ML-r2SCAN+SOC predicts that C8H9NO9Zn (P-1) has a band gap Eg including spin-orbit coupling (r2SCAN) of 2.6 eV.